Approximate values from a learned model for real and hypothetical materials (not first-principles results):

Crystal & Symmetry & System & Method & Result \\
\hline
Sr$_2$HfO$_4$ & Pbam & calculated at 300 K & ML-r2SCAN+U & isotope-pure lattice thermal conductivity (LTC) 6.9 W/m·K \\
NaHoF4 & C2/m & neutral Ho vacancy, Ho-rich & ML-r²SCAN & formation energy E$_f$ 16.49 eV \\
LaMgPd2 & P4/mmm & - & ML-GGA-PBEsol & electrical resistivity at 300 K 16.5 μΩ cm \\
ML α-In$_2$Se$_3$ (tetrahedral In down) in contact with NbC (100) & - & - & ML-r2SCAN+rVV10 & unrelaxed work of separation W$_{sep}$ 0.48 J m⁻² \\